Estimated by a model fitted to DFT

Q: What does ML-predicted HSE06 give for a complex of magnesium at a gallium site and tellurium replacing a nitrogen atom in wurtzite GaN (remark: shallow levels aren't counted)?
A: The position of the +1/0 level above the VBM is 0.94 eV.

Task: estimate the surrogate HSE06 result for one Li atom in place of a host Si atom directly beside one H atom in an interstitial position in α-quartz SiO2.
Answer: complex binding energy for total charge -2 4.4 eV